Estimates, from a fitted model

ML-estimated energy gap [electronvolts]
Mg<sub>0.96</sub>Cd<sub>0.04</sub>Te 3.38
In<sub>0.47</sub>Ga<sub>1.53</sub>HgS<sub>4</sub> 2.71
C<sub>2</sub>N<sub>5</sub>Y<sub>3</sub> 3.54
KPbBr<sub>2.44</sub>F<sub>0.56</sub> 3.09
orthorhombic B<sub>5</sub>Eu<sub>2</sub>IO<sub>9</sub> (Pnn2, #34) 3.11
Al<sub>0.21</sub>In<sub>0.79</sub>As 0.86
Ba<sub>3</sub>Se<sub>8</sub>SnTe<sub>2</sub> 1.34
Cs<sub>2</sub>Hg<sub>3</sub>S<sub>8</sub>Sn<sub>2</sub> 2.60
TmO<sub>1.4</sub>H<sub>0.05</sub>F<sub>0.15</sub> 5.75
AlN<sub>8</sub>V<sub>4</sub> 1.20
Al0.6016Ge0.0384In0.13Ga0.23N 4.00
Cu<sub>2</sub>GeSSe<sub>3</sub>Tl<sub>2</sub> 1.35
CsNdS<sub>3</sub>Zn 3.23
Br<sub>0.4</sub>CsI<sub>2.6</sub>Pb 1.90
B<sub>4</sub>P<sub>4</sub>Ru 1.91
Ge<sub>2</sub>P<sub>3</sub>Rb 1.38